Machine-learning estimates for possibly hypothetical materials (not calculations).

Within ML-r²SCAN and r²SCAN+rVV10, ErInSnTeI4 [No. 59] is found to have a highest polar longitudinal optical phonon frequency of 162 cm⁻¹.
LiLaSiO4 [No. 129] was studied in ML-r²SCAN shifted to the HSE06 gap, where its ideal solar cell efficiency for a 0.5 μm thick absorber with direct absorption only equals 0.0 %.